1L MoSSe (Se side down) contacted by Au(100)
functional: ML-r2SCAN+rVV10 with HSE06 band edges
remark: this method failed a lab check
φ$_{Bn}$: 0.94 eV